Estimates, from a fitted model

CsInTe$_{1.54}$Se$_{0.5}$ shows an ML-estimated high-frequency dielectric constant of around 4.96.
fwiw the ML-estimated high-frequency dielectric constant of NaRhBr$_4$ is 3.84
props['Al$_2$FeS$_4$']['ML-estimated high-frequency relative permittivity'] = '6.0'
The ML-estimated high-frequency dielectric constant of trigonal CsHg(MoO$_4$)$_2$ (P$\bar{3}$m1, No. 164) is roughly 3.46.
Furthermore, Fe$_2$HgAsF$_{13}$ exhibits an ML-estimated high-frequency dielectric constant of 2.0.